Learned estimates of DFT results for known or invented materials (not first-principles results):

Calculations on Ti vacancy (Va_{Ti}) diffusion in Ti2GeMo(PO4)6 (R3, No. 146) (path: the easiest) with ML-r2SCAN on a learned potential's paths yield a migration barrier of 2.50 eV.

Calculations on the neutral point defect Va_{O} in Li2ZnSiO4 (lithium zinc silicate) (I-4m2, No. 119) (O-rich regime) with ML-r2SCAN yield a formation energy of 5.61 eV.

Calculations on interstitial O in Sc2O3 (C2/m) with ML-HSE06 (remark: further charges may be stable) yield a transition level above valence band (0/-1) of 2.40 eV.

With an ML model of a dielectric-dependent hybrid with spin–orbit coupling, we obtain for a NaSbO3/K0.5Ag0.5Ta0.75Sb0.25O3 heterostructure (substrate: SrTiO3(001)) (remark: this method failed a lab check) an electron barrier from the first layer into the second of 1.34 eV.

With ML-r2SCAN, we obtain for Ta6AlSb (C2/m) a shear modulus of 59 GPa.

With ML-HSE06, we obtain for the point defect Va_{In} in La3In5S12 (Ia-3d, No. 230) (remark: further charges may be stable) a transition level above valence band (+1/0) of 1.18 eV.

With ML-HSE06, we obtain for the (010) face of Ir2Se3 (iridium(III) selenide) (Pccn, No. 56) (from the bulk band edges) an ionization potential of 5.71 eV.

Calculations on PbSiB2P4O13 (P1) with ML-HSE06 yield an electronic permittivity of 2.85.

Calculations on HgAlGeO4(OH) (Imm2, No. 44) with ML-r2SCAN yield an electronic permittivity by r2SCAN of 3.94.

Calculations on CrMnPt2 (P4/mmm) with ML-r2SCAN yield a shear modulus of 105 GPa.

Calculations on AlCrF6 (Fm-3m, No. 225) with ML-r2SCAN+U+rVV10 yield a hole mass of 6.1 m_e.

With ML-r2SCAN, we obtain for a-Fe47Si27Co15Ta11 (remark: a learned potential made the glass) a density of 8.48 g/cm³.